Estimates for ideal, clean interfaces

Pm-3m NbRh3(111) on Fm-3m Co2MnSi(110)
functional: ML-predicted r2SCAN+rVV10
work of interfacial separation: 4.54 J/m2

La(111) on a ζ-Fe2N-structured V$_{2}$C(110) substrate
functional: ML-predicted r2SCAN+rVV10
remark: this method has passed no lab check, and failed one on pairs that react
work of separation (WoS): 3 J/m2

NaHF$_{2}$(01$\bar{1}$2) deposited on BaPbO$_{3}$(121)
functional: ML-predicted r2SCAN+rVV10
work of interfacial separation: 0.71 J/m2

Ti$_{5}$Si$_{4}$(101) deposited on Ti$_{5}$Se$_{4}$(110)
functional: ML-predicted r2SCAN+rVV10
work of interfacial separation: 1.63 J/m2

LuMg(100) deposited on ZrGe(110)
functional: ML-predicted r2SCAN+rVV10
work of interfacial separation: 2.68 J/m2

NbC(100) deposited on RbSmSe$_{2}$(10$\bar{1}$4)
functional: ML-predicted r2SCAN+rVV10
remark: this method failed a lab check: work of separation
work of interfacial separation: 0.74 J/m2

cubic CuI(100) deposited on SrTiO$_{3}$(100)
functional: ML-predicted r2SCAN+rVV10
work of interfacial separation: 0.6 J/m2

Cmcm BaZnOS(010) on Cmc21 BaZnF4(010)
functional: ML-predicted r2SCAN+rVV10
work of interfacial separation: 0.45 J/m2

BaZrO$_{3}$(100) deposited on rhombohedral CuAlO$_{2}$(01$\bar{1}$2)
functional: ML-predicted r2SCAN+rVV10
work of interfacial separation: 1.66 J/m2

Ga(100) deposited on TaC(100)
functional: ML-predicted r2SCAN+rVV10
work of interfacial separation: 1.32 J/m2

P63/mmc Ti(10-10) on Fm-3m ZrC(100)
functional: ML-predicted r2SCAN+rVV10
work of interfacial separation: 3.21 J/m2

Ca(001) on an anti-CdI2-structured Nb$_{2}$C(01$\bar{1}$1) substrate
functional: ML-predicted r2SCAN+rVV10
remark: this method has passed no lab check, and failed one on pairs that react
work of separation (WoS): 1.92 J/m2

Fm-3m LuN(100) on Pnma CaTiO3(010)
functional: ML-predicted r2SCAN+rVV10
work of interfacial separation: 1.46 J/m2

Au(110) deposited on Ti$_{8}$C$_{5}$(0001)
functional: ML-predicted r2SCAN+rVV10
work of interfacial separation: 4.06 J/m2

MnPd(110) deposited on RbHoS$_{2}$(0001)
functional: ML-predicted r2SCAN+rVV10
remark: this method failed a lab check: work of separation
work of interfacial separation: 0.35 J/m2

In(001) deposited on RuAl$_{2}$(111)
functional: ML-predicted r2SCAN+rVV10
remark: this method failed a lab check: work of separation
work of interfacial separation: 1.83 J/m2